Neural-network predictions for materials that may not exist (not first-principles results).

Compound & Space group & Functional & ρλ product along the best axis [×10⁻¹⁶ Ω m²] \\
\hline
Sr$_6$BPdC & I4/m, No. 87 & ML-r2SCAN & 30.0 \\
Ca$_3$Al$_2$Ge$_4$ & C2/m, No. 12 & ML-r2SCAN & 92 \\
Rh3PtSb2 & Pmc21 & ML-r2SCAN & 20.4 \\
Zr$_2$Co$_3$Si$_{12}$Ni & I2$_1$2$_1$2$_1$, No. 24 & ML-r2SCAN & 23.0 \\
SmPd4Ag4 & I4/mmm & ML-r2SCAN & 15.2 \\
InSi$_4$ & I4/mmm, No. 139 & ML-r2SCAN & 13.8 \\
ordered Ga$_{1.5}$In$_{1.5}$Fe & P-62m, No. 189 & ML-r2SCAN & 17.2 \\
Ca3NiSn3Si2 & P-62m & ML-r2SCAN & 18.9 \\
Sn3Te2Pd2 & Immm & ML-r²SCAN+rVV10 & 15.5 \\
Sc$_5$GaIn$_2$ & I4/mcm, No. 140 & ML-r2SCAN & 28.7 \\
PdAu$_8$Zn$_2$ & C2/m, No. 12 & ML-r2SCAN & 10.0 \\
CaCeIrCu & Amm2, No. 38 & ML-r2SCAN & 16.0 \\
Hf$_6$TaFe$_5$ & Cmmm, No. 65 & ML-r2SCAN & 12.2 \\
SrSn$_{12}$Mg$_6$ & R-3, No. 148 & ML-r2SCAN & 19.6 \\
YNi$_2$Ag$_6$Pd$_{15}$ & I4/mmm, No. 139 & ML-r2SCAN & 14.0 \\
Sr3ZrTi2Zn9 & Cmcm & ML-r2SCAN & 22.9 \\
V3Mn2Ga2 & R-3m & ML-r2SCAN & 31.2 \\
Ba$_2$Au$_3$Ga$_4$Ge & P-4m2, No. 115 & ML-r2SCAN & 13.3 \\
Mg15Si3Ge2Pt24Au36 & R3m & ML-r2SCAN & 14.7 \\
Np$_4$NbTe$_4$ & I4/m, No. 87 & ML-r2SCAN & 32.8 \\
YPd$_3$ & Cmcm, No. 63 & ML-r2SCAN & 16.1 \\
Mg$_5$Ni$_2$Ir & I4/mcm, No. 140 & ML-r2SCAN & 15.9 \\
Ba2ScGa & Amm2 & ML-r2SCAN & 49.5 \\
Sc$_3$HfRh$_4$ & P4/mmm, No. 123 & ML-r2SCAN & 10.7 \\